| Crystal | Method | Remark | Work of separation [J m-2] |
|---|---|---|---|
| bilayer of PdSeO₃ | ML-r²SCAN+rVV10 | this method failed a lab check | 0.408 |
| bilayer of HfTaTe | ML-r²SCAN+rVV10 | this method failed a lab check | 0.427 |
| bilayer of AgC₂Te₂O₆F₆ | ML-r²SCAN+rVV10 | this method failed a lab check | 0.243 |
| bilayer of CaMgP₂Se₆ | ML-r²SCAN+rVV10 | this method failed a lab check | 0.222 |
| bilayer VOSe2 | ML-r²SCAN+rVV10 | this method failed a lab check | 0.360 |
| bilayer of Pt₃Br₈ | ML-r²SCAN+rVV10 | this method failed a lab check | 0.259 |
| bilayer LaOI | ML-r²SCAN+rVV10 | this method failed a lab check | 0.257 |
| bilayer of Au₂As | ML-r²SCAN+rVV10 | this method failed a lab check | 0.452 |
| bilayer of RuI₃ | ML-r²SCAN+rVV10 | this method failed a lab check | 0.249 |
| bilayer of LiGePO₃F(OH) | ML-r²SCAN+rVV10 | this method failed a lab check | 0.421 |
| bilayer Ag2BrF(H2O) | ML-r²SCAN+rVV10 | this method failed a lab check | 0.571 |
| bilayer of RuOCl₂ | ML-r²SCAN+rVV10 | this method failed a lab check | 0.270 |
| bilayer of MnPS₄ | ML-r²SCAN+rVV10 | this method failed a lab check | 0.256 |
| bilayer of ZrTe₃ | ML-r²SCAN+rVV10 | this method failed a lab check | 0.376 |
| bilayer of CrO₂H₂ | ML-r²SCAN+rVV10 | this method failed a lab check | 0.701 |
| bilayer of Hf₅P₂Se₄ | ML-r²SCAN+rVV10 | this method failed a lab check | 0.386 |
| bilayer ZnSe | ML-r²SCAN+rVV10 | this method failed a lab check | 0.321 |
| bilayer of CrPS₄ | ML-r²SCAN+rVV10 | this method failed a lab check | 0.254 |
| bilayer of HfIrTe | ML-r²SCAN+rVV10 | this method failed a lab check | 0.401 |
| bilayer LiSiPO3F(OH) | ML-r²SCAN+rVV10 | this method failed a lab check | 0.316 |
| bilayer of HfNI | ML-r²SCAN+rVV10 | this method failed a lab check | 0.277 |
| bilayer of SrI₂(H₂O)₂ | ML-r²SCAN+rVV10 | this method failed a lab check | 0.408 |
| bilayer Nb2CS2 | ML-r²SCAN+rVV10 | this method failed a lab check | 0.384 |
| bilayer of LuRhSe₄ | ML-r²SCAN+rVV10 | this method failed a lab check | 0.390 |
| bilayer of TaS₄Br | ML-r²SCAN+rVV10 | this method failed a lab check | 0.254 |
| bilayer of Nb₂Pd₃Te₅ | ML-r²SCAN+rVV10 | this method failed a lab check | 0.369 |
| bilayer of InSiTe₃ | ML-r²SCAN+rVV10 | this method failed a lab check | 0.260 |
| bilayer of NaTaCl₆ | ML-r²SCAN+rVV10 | this method failed a lab check | 0.217 |
| bilayer of GeS | ML-r²SCAN+rVV10 | this method failed a lab check | 0.461 |
| bilayer Na2Pt(OH)6 | ML-r²SCAN+rVV10 | this method failed a lab check | 0.620 |
| bilayer of CdF(OH) | ML-r²SCAN+rVV10 | this method failed a lab check | 0.547 |
| bilayer of RuCdTe₄ | ML-r²SCAN+rVV10 | this method failed a lab check | 0.503 |